Estimates, from a fitted model

For each compound: ML-estimated melting point [K]; ML-estimated Young modulus [GPa]
GaAg3Sb2, 760 53
ordered CdSn0.4Ge0.6P2, 1100 90
Fe2Sb, 1200 80
RhCd2, 1100 90
Ru8In9Ce26, 1100 58
Te18H10Br3ClO6S4, 570 25
Cd3Ti5, 1400 110
cubic rubidium calcium bromide, 1000 25
HgAgP2S6, 790 33
AlGeTe3, 900 41
NBr3, 250 13
EuBr3, 880 29
As7K3, 810 19
Ta0.92Re0.08, 2900 220
Co8In9La26, 970 51
Co5Si3, 1600 260
Ni2Zn5Rb3F17, 1200 90
MnCeAlTe4 (I-42m), 1300 41
Nd4N2O3, 2000 150
InLi2KSb2, 950 42
BaLi2MgP2O8, 1400 120
lithium pertechnetate, 720 40
Rh0.05Ru0.95S1.96, 1800 310
tetragonal In9Ir8Tm26 (P4/mbm), 1500 100